Surrogate-model predictions

formula & functional & remark & work of separation [J m-2] \\
\hline
Fm-3m Co2MnSi (110)/Pm-3m BaSnO3 (100) junction & ML-predicted r²SCAN+rVV10 & this method failed a lab check: work of separation & 1.97 \\
P21/c Pd7Se2 (001)/Pm-3m VIr3 (100) junction & ML-predicted r²SCAN+rVV10 & - & 4.24 \\
SrHfO3 (001)–CuPd (110) interface & ML-predicted r²SCAN+rVV10 & this method failed a lab check: a work of adhesion's change between two substrates & 1.31 \\
P6/mmm ThIr5 (0001)/P63/mmc Ta2AlC (0001) junction & ML-predicted r²SCAN+rVV10 & - & 6.86 \\
Pnma Ca2Si(100) on P-3m1 BaMg2Sb2(10-11) & ML-predicted r²SCAN+rVV10 & - & 1 \\
Pm-3m BaNbO3 (110)/Fm-3m PtIn2 (111) junction & ML-predicted r²SCAN+rVV10 & - & 0.98 \\
Cmcm ScGe2 (010)/R-3m Ba3Nb2O8 (01-12) junction & ML-predicted r²SCAN+rVV10 & this method failed a lab check: work of separation & 1.1 \\
Pm-3m TbHg(111) on Pnnm OsAs2(101) & ML-predicted r²SCAN+rVV10 & this method failed a lab check: work of separation & 2.85 \\
Fd-3m TiW(110) [bcc (110)] on Fm-3m HfN(100) & ML-predicted r²SCAN+rVV10 & - & 2.86 \\
R-3 MnTiO3(0001) on Cmc21 Al4CO4(110) & ML-predicted r²SCAN+rVV10 & - & 1.48 \\
V-terminated VB2 (0001)–Ag (001) interface & ML-predicted r²SCAN+rVV10 & this method has passed no lab check, and failed one on pairs that react & 3.18 \\
Ibam Ba2ZnSb2 (110)/Fmmm Cs2P3 (111) junction & ML-predicted r²SCAN+rVV10 & - & 0.49 \\
O-terminated PdCoO2 (0001)–Al (111) interface & ML-predicted r²SCAN+rVV10 & this method has passed no lab check, and failed one on pairs that react & 4.59 \\
Pnma Ru4Si3(001) on P-3m1 SrZn2P2(0001) & ML-predicted r²SCAN+rVV10 & this method failed a lab check: work of separation & 1.92 \\
P63/mcm Zr5Ge3 (10-10)/Fd-3m LaPt2 (100) junction & ML-predicted r²SCAN+rVV10 & - & 3.18 \\
Im-3m Fe (110)/P63mc CuI (10-10) junction & ML-predicted r²SCAN+rVV10 & this method failed a lab check: work of separation & 1.66 \\
Im-3m K (111)/Cmcm BaZnOS (001) junction & ML-predicted r²SCAN+rVV10 & this method failed a lab check: work of separation & 0.56 \\
Ibam Ba2ZnBi2 (110)/P42/mnm GeO2 (110) junction & ML-predicted r²SCAN+rVV10 & - & 1.08 \\
I4/mmm TiGa3 (112)/R-3m Sr3P2O8 (01-15) junction & ML-predicted r²SCAN+rVV10 & this method failed a lab check: work of separation & 0.99 \\
R-3 Ba2BiSbO6 (01-12)/I-4 ZnGa2Te4 (100) junction & ML-predicted r²SCAN+rVV10 & - & 0.4 \\
VC (110)–Os (0001) interface & ML-predicted r²SCAN+rVV10 & this method has passed no lab check, and failed one on pairs that react & 5.44 \\
P6/mmm ZrB2 (0001)/Pbcn Mo2C (010) junction & ML-predicted r²SCAN+rVV10 & - & 5.31 \\
P63/mmc Re(0001) on Pm-3m PrMg(100) & ML-predicted r²SCAN+rVV10 & - & 3.13 \\
P63/mmc Tb(10-10) on P4/mmm NbIr(110) & ML-predicted r²SCAN+rVV10 & - & 3.65 \\